A fitted model's guesses for materials that may not exist (not calculations)

Pnma GdScO3(001) on F-43m InP(110)
functional: ML-r²SCAN+rVV10 with HSE06 band edges
remark: 4f levels left out
valence offset (film less substrate): -2.03 eV

Ge1 Ni6 O8 in #65
functional: ML-r²SCAN
formation energy: -1.34 eV per atom

O4 Zn2 Zr1 in #148
functional: ML-r²SCAN
shear modulus: 23.9 GPa

Cs3 I1 S1 in #129, temperature: 300
functional: ML-r²SCAN+rVV10
mean lattice thermal conductivity with one isotope of each element at 300 K by the Boltzmann equation in r2SCAN: 0.46 W/(m K)

Ge2 K3 Pa1 Te6 in #12, potassium-site erbium, in the growth that favours it most
functional: ML-r²SCAN+rVV10 with HSE06 band edges
remark: further charges may be stable
formation energy with Fermi level in mid gap: 1.23 eV

iron(II) pyroborate in #2, interstitial iron (Fe_i) diffusion, ion charge: 2, path: the easiest
functional: ML-r²SCAN on a learned potential's paths
migration barrier: 1.14 eV

TiTl3 in Pm-3m
functional: ML-r²SCAN
mean linear thermal expansion at 300 K: 22.3 ppm/K

TiSi2(111) [Fddd]/CaCrO4(101) contact
functional: ML-r²SCAN+rVV10 with HSE06 band edges
remark: this method failed a lab check
electron barrier: 0.27 eV